ML estimates (not calculations)

Within ML-r2SCAN+rVV10, C9H7NO4Sc [C2/c] is found to have a hole mass of 9.5 m_e.

O20H18Sn4 [P-1] was studied in ML-r2SCAN+rVV10, where its hole mass equals 12.0 m_e.

Within ML-r2SCAN+rVV10, Sc3LaS6 [P2_1/m] is found to have a hole mass of 0.71 m_e.

NbEuBa2O6 [P-42_1m] was studied in ML-r2SCAN, averaged at 300 K, over all directions, where its mean hole mass equals 3.4 mₑ.

Within ML-DFT-r2SCAN, Te4PdPtO14 [P-1] is found to have a hole mass of 4.7 m_e.

C15H19AuClN3O [P-1] was studied in ML-r2SCAN+rVV10, averaged at 300 K, where its mean hole mass equals 7.9 mₑ.

Zn2NaRbF6 [P-43m] was studied in ML-DFT-r2SCAN, where its hole mass equals 1.55 m_e.

Within ML-r2SCAN+rVV10, AlIS3 [P2_1/m] is found to have a hole mass of 0.83 m_e.